Learned estimates of DFT results

Formula	Symmetry	Case	Theory	Remark	Result
TiBr4	P2/c, #13	(011) face, from the bulk band edges	ML-HSE06 hybrid DFT	-	ionisation energy 7.95 eV
CuPd (110) on a Ti-ended Ti2SC (0001) (211 MAX type) substrate	-	-	ML-r2SCAN+rVV10	this method failed a lab check	W_sep 4.65 J m⁻²
La2TiO5	Pnma, #62	(001) face, from the bulk band edges	ML-r2SCAN meta-GGA	-	ionisation energy 5.37 eV
RhO(NO3)	Pna21, #33	(010) face	ML-r2SCAN+U+rVV10	-	ionisation energy 7.34 eV
amorphous Zr63Cr37 oxide	-	-	ML-r2SCAN with HSE06's shift	a learned potential made the glass; this method failed a lab check	predicted Tauc band gap 3.84 eV
CTaFe2	Fm-3m	(331) surface	ML-RPBE	-	RPBE ΔE_ads(*H) -0.64 eV
ScZrCoSi2	C2/m, #12	-	ML-r2SCAN meta-GGA	-	bulk modulus 141 GPa
a-Ta0.7Ho0.3O2.2 on a GaN substrate	-	-	ML-r2SCAN with hybrid band edges	a learned potential made the glass; this method failed a lab check; 4f levels left out	conduction band lineup (Ta0.7Ho0.3O2.2 measured from GaN) 1.50 eV
LuAP (LuAlO3)	-	Lu vacancy hopping, ion charge: 3, path: the easiest	ML-r2SCAN on a learned potential's paths	-	diffusion energy barrier 3.96 eV
Pd(PF6)F	Imma	-	ML-r2SCAN meta-GGA	-	modulus of rigidity 7.9 GPa
TiBi5	P6/mmm, #191	Ti–Bi antisite pair, charge: 0	ML-r2SCAN meta-GGA	-	antisite pair formation energy (nearby sites) 1.79 eV
a-Si–Mg–O–N (29.9 at.% Si, 9.4 at.% Mg, 43.7 at.% O and 17 at.% N)	-	-	ML-HSE06 hybrid DFT	a learned potential made the glass	predicted electronic gap counting tail states 4.50 eV
Pm-3m VIr3(110) on P213 RuSi(110)	-	-	ML-r2SCAN+rVV10 with HSE06 band edges	this method failed a lab check	n-type Schottky barrier 0.43 eV
Zr7Se12	P-31m, #162	-	ML-HSE06 hybrid DFT	-	predicted electronic band gap 0.00 eV
C16H20NiN14S2	P-1, #2	-	ML-r2SCAN+rVV10	-	m_e* 13.2 m0
Mg4CdTe5	P21	-	ML-r2SCAN+rVV10	-	average lattice thermal conductivity κ_L at room temperature without isotope scattering (Boltzmann transport equation, r2SCAN) 5.2 W/mK